# A fitted model's guesses

monoclinic SrLi7Ga2As5 (Cc) by ML-r2SCAN+rVV10 => predicted E_gap 1.22 eV
SnS2 monolayer/Pt(100) interface by ML-r2SCAN+rVV10 => unrelaxed W_sep 2.75 J/m^2
tetragonal BaRhAs3 (I4mm), (103)-oriented surface by ML-r2SCAN => E_surf 0.62 J/m^2
LiSrB9O15 (R3c), (11-20) surface, from the bulk band edges by ML-r2SCAN => valence band maximum below the vacuum level 8.07 eV
ScGaN2 (P63/mmc), interstitial Li, in the growth that favours it most by ML-r2SCAN with HSE06 band edges (remark: further charges may be stable) => formation energy (E_F = E_g/2) 1.62 eV
tetragonal Ti6WO2 (P42/mnm), (101)-oriented surface by ML-r2SCAN => work function φ 3.42 eV
InxGa1−xAs (x = 0.875)/In0.5Al0.5As0.4375P0.5625 heterojunction (substrate: GaP(001)) by ML-HSE06+SOC (remark: this method failed a lab check) => valence-band edge of In0.875Ga0.125As above that of In0.5Al0.5As0.4375P0.5625 0.75 eV
orthorhombic IPbTe (C2221), (100)-oriented surface by ML-r2SCAN => E_surf 0.13 J/m^2